Learned estimates of DFT results for real and hypothetical materials:

Calculations on 1L-MoS₂/CoSi₂ (110) with ML-r2SCAN+rVV10 with HSE06 band edges (remark: this method failed a lab check) yield a Schottky barrier Φ_n of 0.58 eV.